Estimates, from a fitted model

Columns: ML-estimated electron affinity χ [eV]; ML-estimated bulk modulus [gigapascals]; ML-estimated thermal conductivity λ [W/(m K)]; ML-estimated volume per atom [Å³]; ML-estimated enthalpy of formation ΔH_f [eV/atom]
SrZnS2: 2.95 58 1.79 22.6 -1.69
CH6NTiCl3: 3.84 11.9 1.55 13.52 -0.76
BO2: 2.36 15.8 11.0 12.29 -1.97
Na3AlSb2: 2.51 24.2 1.45 28.7 -0.46
Ba3Pb2S5: 2.12 40.7 0.75 29.9 -1.64
As0.95P0.05: 4.16 35.4 3.98 22.6 0.01
Ru0.94Nb0.06S1.95: 4.54 185 15.3 14.82 -0.71
K2As5F21: 3.00 13.1 1.03 15.65 -2.32
GeH6CBr3N: 3.25 10.8 0.96 16.18 -0.43
GeO (germanous oxide): 3.72 39.6 6.4 15.04 -1.41
CH6NZrCl3: 3.15 14.7 1.42 14.02 -0.86
Rb1.92N0.08H0.48SeCl6: 3.52 14.0 0.57 27.2 -1.17